# Predictions of a model fitted to DFT for real and hypothetical materials

Calculations on the (11-20) surface of Zn3OS2 [P3m1] with ML-r2SCAN+rVV10 yield an ionization potential of 6.26 eV.

Calculations on La7P3(21-30) surface [P63mc] with ML-r²SCAN yield a surface energy of 0.87 J/m2.

Calculations on BeMnN2 [R-3m] with ML-r²SCAN yield a hole mass of 0.99 m_e.

Calculations on K2BaAs3O9 [P-1] with ML-r²SCAN yield an electronic permittivity by r2SCAN of 2.69.

With ML-r2SCAN+rVV10, we obtain for a film of tetragonal Ba2SnO4(001) on C15 NdPt2(100) (remark: this method failed a lab check) a work of separation of 1.58 J/m².

Calculations on nitrogen substituting for oxygen in ordered Ga0.5Al1.5O3 [R-3m] with ML-HSE06 (remark: further charges may be stable) yield a transition level above valence band (0/-1) of 2.74 eV.

With ML-r2SCAN with HSE06 band edges, we obtain for Ga on In's site in InGaWO6 [P-31c] (in the growth that favours it most) (remark: further charges may be stable) a formation energy with Fermi level in mid gap of 0.65 eV.

Calculations on Zn(C5H3ON4)(N3)·H2O [P21/c] with ML-r2SCAN+rVV10 yield an estimated band gap of 4.44 eV.

Calculations on Zn3GaRhO6 [C2] with ML-r2SCAN+U yield an estimated band gap of 1.40 eV.

With ML-HSE06 with spin-orbit coupling where it matters, over all directions, we obtain for As2I2Re [R-3m] an electron effective mass of 0.54 m_e.

With ML-r2SCAN+rVV10, we obtain for a neutral vacant selenium site in CdCs2Se4Sn [I-42m] (selenium chemical potential at its upper limit) a formation energy of 1.94 eV.

With ML-HSE06 + SOC, we obtain for the Al0.1875Ga0.8125As0.875P0.125/In0.3125Ga0.6875As0.8125P0.1875 heterojunction grown on GaAs(001) (remark: this method failed a lab check) a hole barrier from the first layer into the second of -0.18 eV.

Calculations on C12H22Au2Cl6F4P2 [C2/m] with ML-r2SCAN+rVV10 yield an electron effective mass of 1.62 m_e.

Calculations on BiRuO4 [Pc] with ML-r2SCAN and PBEsol+U yield a static dielectric constant of 70.

Calculations on amorphous 32.4Bi2O3·59.2SiO2·8.5Al2O3 with ML-r2SCAN+rVV10 (remark: a learned potential made the glass) yield a Young's modulus of 60 GPa.

Calculations on the TiSb2–Si(110) interface with ML-r2SCAN with HSE06 band edges (remark: this method failed a lab check) yield an electron barrier of 0.45 eV.

Calculations on the Al0.9375Ga0.0625As0.375Sb0.625/AlSb heterojunction grown on GaSb(001) with ML-HSE06 + SOC (remark: this method failed a lab check) yield an electron barrier from the first layer into the second of 0.26 eV.

With ML-r²SCAN, we obtain for La5Mn2Nb2Si2N7 [I4/mmm] a shear modulus of 73 GPa.

Calculations on As3Bi3O24SrVZn6(110) surface [P4mm] with ML-r²SCAN yield an ionization potential of 6.05 eV.

Calculations on Ag2Nb9Pb2Y3(010) surface [Pmmn] with ML-r²SCAN yield a surface energy of 0.99 J/m2.

Calculations on Ag2SnTe3(001) surface [P21] with ML-RPBE yield an adsorption energy of CO by RPBE of -0.09 eV.

Calculations on amorphous Si77Ti15La8 oxynitride with 23% N with ML-r²SCAN (remark: a learned potential made the glass) yield an estimated gap with tail states of 2.20 eV.

With ML-r²SCAN, we obtain for SmZn2Sn [R3] a shear modulus of 39.4 GPa.

Calculations on CuMnS3Tl [P21/m] with ML-r²SCAN yield a bulk modulus of 38.0 GPa.

With ML-r2SCAN+rVV10, we obtain for SbBr3 (2L) (remark: this method failed a lab check) a work of separation of 0.188 J/m².

With ML-r2SCAN+rVV10, we obtain for CeCl5Rb [C2/c] a hole mass of 5.6 m_e.

Calculations on As3Ga5S3 [Pmm2] with ML-r2SCAN and r2SCAN+rVV10 yield a static dielectric constant of 11.1.

Calculations on HgIn10Se5SiTe13 [P1] with ML-HSE06 yield an estimated band gap of 1.50 eV.

With ML-r²SCAN, we obtain for Ag5Au5Ba2 [Amm2] an estimated band gap of 0.00 eV.

With ML-r2SCAN with HSE06 band edges, we obtain for interstitial H in TiSnO4 [F-43m] (remark: further charges may be stable) a transition level above valence band (0/-1) of 4.39 eV.

Calculations on Pd3S6Sc2 [Im-3m] with ML-B3LYP yield a formation energy of -1.15 eV/atom.

With ML-r2SCAN+rVV10, we obtain for a film of cubic K2PdCl6(100) on c-BN(110) (remark: this method failed a lab check) a work of separation of 0.21 J/m².